Mg3Cu2In in P4/mmm | ML-DFT-r2SCAN | reflectance at a wavelength of 633 nm 83.9 %
Pt2RhGe in I4/mcm | ML-DFT-r2SCAN | mean atomic volume 14.6 Å^3/atom